V3Pd deposited on ZnO (000-1) was studied in ML-r2SCAN with HSE06 band edges (remark: this method failed a lab check), where its electron barrier equals 0.19 eV.
Within ML-r2SCAN with HSE06 band edges, W2B on GaN(10-10) (remark: this method failed a lab check) is found to have an electron barrier of 0.72 eV.
Within ML-r2SCAN with HSE06 band edges, Ir2Si deposited on c-BN (001) (remark: this method failed a lab check) is found to have an electron barrier of 3.35 eV.
Pt3In on ZnO(10-10) was studied in ML-r2SCAN with HSE06 band edges (remark: this method failed a lab check), where its electron barrier equals 0.25 eV.